| compound | space group | functional | work function [eV] |
|---|---|---|---|
| Ti3Zn4In2Ge8Mo(110) surface | F-43m, #216 | ML-r2SCAN meta-GGA | 4.36 |